formula, symmetry, theory, electron effective mass [m_e]
CaPbI4, C2/m, ML-r2SCAN+rVV10, 0.51